In place of calculations or measurements, all entries below give a machine-learned model's estimate of what the named method would yield. Some random noise has been added.

In this work, the relaxed separation energy per unit area for fluorite-type CaF2(111) coated with Ir(001), with a sheet density of 7.9e14 B atoms per cm² at the boundary (remark: not checked against measurements) at the ML-predicted DFT-r2SCAN level is about 0.5 J m⁻².
For the pair binding energy (positive if bound) for neutral pair from neutral constituents of interstitial N next to interstitial Pt in ceria (CeO2) (Fm-3m), ML-predicted DFT-HSE06 yields 3.5 eV.
For reference, the ML-predicted DFT-HSE06 pair stabilization energy (energy saved by combining two neutral defects into a neutral complex) for a single O atom replacing Se directly beside an adsorbed Ru atom in WSe2 monolayer is about 0.2 eV.
ML-predicted DFT-HSE06 puts the pair binding energy (neutral defects, positive means attraction) for a vacancy of O next to interstitial Cr in ceria (CeO2) (Fm-3m) at about 2.0 eV.
What does ML-predicted DFT-HSE06 give for the pair binding energy (neutral defects, isolated defects minus complex) of a Cr–Ta defect pair (CrSi–TaSi) in zinc-blende SiGe (modeled as an ordered alloy)? about 1.48 eV.
For the Eb (neutral defects, positive means attraction) of a nearest-neighbor Ge_B–V_N pair in h-BN, ML-predicted DFT-HSE06 yields 4.9 eV.
The ML-predicted DFT-HSE06 number for the total cluster binding energy of the B3ZnV cluster in α-Ge (remark: all defects neutral) is 1.0 eV.
ML-predicted r²SCAN+rVV10 puts the relaxed separation work (lower of the values for leaving the impurity on the film or on the substrate) for Sr(111) on Al-terminated 211 MAX-type Ti2AlC(0001) with a sheet density of 9.6e14 B atoms per cm² between them (remark: this method has passed no lab check, and failed one on pairs that react) at 2.1 J m⁻².
We report the ML-predicted DFT-HSE06 pairing energy for neutral pair from neutral constituents (> 0 is attractive) for S_i–F_O in B1 MgO as about 5.3 eV.
The incremental binding energy (separate cluster and interstitial minus the combined complex, all neutral) for an interstitial Cr atom bound to the dopant-decorated vacancy GaV in diamond cubic Si (Fd-3m), according to ML-predicted DFT-HSE06, is 2.62 eV.
Modelling Cu in an interstitial position adjacent to a Si substitutional (Cu_i–Si_Ge) in Ge with ML-predicted DFT-HSE06, one finds that the binding energy of the complex for neutral defects (positive means attraction) is 0.1 eV.
At the ML-predicted DFT-HSE06 level, the attachment energy (one extra neutral interstitial joining a neutral cluster, positive if bound) for the defect in diamond cubic Si (Fd-3m) made by adding an interstitial Ag atom to a monovacancy with four Ga substituted in its first shell is about 3.50 eV.
For a pair made of a La atom occupying a Ge lattice site and a P atom occupying a Si lattice site (LaGe–PSi) in zinc blende Si0.5Ge0.5 (No. 216, ordered mixed crystal), ML-predicted DFT-HSE06 gives the pairing energy (neutral pair from neutral constituents, > 0 is attractive) as 2.07 eV.
The ML-predicted DFT-r2SCAN value of the interface segregation energy (lowest-energy interface site minus semiconductor bulk site) for the Na_i defect placed at the TiAl-on-Si(100) interface (remark: an idealized interface) is -0.91 eV.
Based on ML-predicted DFT-HSE06, the binding energy (positive if they attract) (between neutral defects) for the (Cu_i + N_i) complex in α-tin monoxide is estimated at about 1.14 eV.
In the ML-predicted DFT-HSE06 description of a cluster of one P and one Be substituted next to a vacancy in diamond-cubic germanium, the full dissociation energy (cost of separating the cluster into a vacancy and individual dopants, all neutral) is 1.9 eV.
